Calculated results with some random noise added

Crystal; Symmetry; System; Method; Remark; Binding energy (positive if they attract) (La_Hf(-1) + N_O(+4) → La_Hf–N_O(+3)) [eV]
monoclinic HfO2; P21/c; La on Hf's site next to N on O's site; approximate DFT-HSE06; the host may rearrange around La_Hf–N_O(+3); 2.09